Calculated results with some random noise added

Q: What does approximate HSE06 hybrid DFT give for the Ga(Si)–Ti(Si) pair in 4H-SiC?
A: The binding energy of the complex for Ga(Si)^0 + Ti(Si)^0 → (Ga(Si)-Ti(Si))^0 (energy released on pairing) is 0.19 eV.